These notes report only estimates from a machine-learned model of what the named methods would give, not calculations or measurements. Some random noise has been added.

For the segregation energy (minimum dopant energy over interface sites minus its energy within the semiconductor) of a substitutional Ga atom at the boundary between Si(110) and a film of PtGe2 (remark: an idealized interface), ML-predicted r2SCAN yields -1.3 eV.
The ML-predicted r2SCAN data give the interfacial dopant segregation energy for Ru at an interstitial site sitting between the NiAs2 film and the Ge(001) surface (remark: an idealized interface) as about -2.6 eV.
The interface segregation energy for the Sc interstitial at the Si(001) face beneath a layer of amorphous In0.9P0.1O1.6 (remark: an idealized interface; a learned potential made the glass), according to ML-predicted r2SCAN, is about -6.7 eV.
ML-predicted r2SCAN predicts the minimum segregation energy (interface minus semiconductor interior, at the most favourable site) for interstitial Cr where Cr3Si meets Si(001) (remark: an idealized interface) to be about -1.8 eV.
When an interface between YPb2 and Si(001) containing the Mg-on-Si substitution (remark: an idealized interface) is treated with ML-predicted r2SCAN, the interface segregation energy (referenced to the dopant inside the semiconductor, negative if the best interface site attracts it) is -2.18 eV.
ML-predicted r2SCAN predicts the segregation energy (minimum dopant energy over interface sites minus its energy within the semiconductor) for the Se-on-Si substitution sitting between the LaZn4 film and the Si(001) surface (remark: an idealized interface) to be -3.2 eV.
The ML-predicted r2SCAN number for the dopant segregation energy (positive if the dopant prefers the semiconductor interior to every interface site) of the amorphous Ta0.8Zr0.2O2.4/SiGe3(001) interface with the Nb interstitial (remark: an idealized interface; a learned potential made the glass) is -4.0 eV.
